Values estimated by a neural network for real and hypothetical materials.

a-ZrAlSiOx (Zr:Al:Si = 80:16:4) | ML-r2SCAN+rVV10 (remark: a learned potential made the glass) | mean cation coordination number: 6.1